ML-HSE06 hybrid DFT gives the (112) surface of InAlN2 [P-4m2] (from the bulk band edges) an E_vac − E_VBM of 6.07 eV.